# Estimates from a network trained on simulations for materials that may not exist (not simulated directly)

1. Zn3Cd3In4S12 [R3]: ML-r²SCAN+rVV10 and r²SCAN single-crystal elastic constant C12 39 GPa
2. Cs5Ac2Rh3Se4S6 [C2/c]: ML-r²SCAN+rVV10 single-crystal elastic constant C12 24 GPa
3. AgAuGe [P3m1]: ML-r2SCAN meta-GGA single-crystal elastic constant C12 87 GPa
4. Mg6As7PPd14 [P3]: ML-r2SCAN meta-GGA single-crystal elastic constant C12 101 GPa
5. In6Te3S2O4 [P-6m2]: ML-r²SCAN+rVV10 single-crystal elastic constant C12 51 GPa
6. Zn2TeS [I-42d]: ML-r²SCAN+rVV10 single-crystal elastic constant C12 49 GPa
7. Rh3PdIn4 [Pm]: ML-r2SCAN meta-GGA single-crystal elastic constant C12 123 GPa
8. Ir4AlGa3 [I4/mmm]: ML-r2SCAN meta-GGA single-crystal elastic constant C12 181 GPa